Ga<sub>41</sub>Ge<sub>11</sub>Te<sub>29</sub>Se<sub>19</sub> glass (at.%); ML-r²SCAN (remark: a learned potential made the glass); total dielectric constant (electronic + ionic) 16
amorphous Sb79B18Zr3 oxide; ML-r²SCAN (remark: a learned potential made the glass); total dielectric constant (electronic + ionic) 14
amorphous As34Ge19S25Se22; ML-r²SCAN (remark: a learned potential made the glass); total dielectric constant (electronic + ionic) 10
(Al<sub>2</sub>O<sub>3</sub>)<sub>0.329</sub>(SiO<sub>2</sub>)<sub>0.63</sub>(K<sub>2</sub>O)<sub>0.041</sub> glass; ML-r²SCAN (remark: a learned potential made the glass); total dielectric constant (electronic + ionic) 5.7
amorphous Hf64Zr36 oxide; ML-r²SCAN (remark: a learned potential made the glass); total dielectric constant (electronic + ionic) 21
(ZnO)<sub>0.64</sub>(HfO<sub>2</sub>)<sub>0.36</sub> glass; ML-r²SCAN (remark: a learned potential made the glass); total dielectric constant (electronic + ionic) 16
Al<sub>0.51</sub>Si<sub>0.28</sub>La<sub>0.21</sub>O<sub>1.133</sub>N<sub>0.338</sub> glass; ML-r²SCAN (remark: a learned potential made the glass); total dielectric constant (electronic + ionic) 12
Si<sub>0.53</sub>La<sub>0.47</sub>O<sub>0.706</sub>N<sub>0.706</sub> glass; ML-r²SCAN (remark: a learned potential made the glass); total dielectric constant (electronic + ionic) 18